Estimated by a model fitted to DFT

[surrogate r²SCAN+rVV10] Fm-3m Ca(111) on P-3m1 SrMg2As2(0001) (remark: this method failed a lab check: work of separation): work per unit area to separate the interface into two free surfaces = 0.83 J/m²